Machine-learning estimates, not calculations

4H-CSi (#186), Co hopping between interstitial positions, q=0 by surrogate r²SCAN → migration barrier 1.53 eV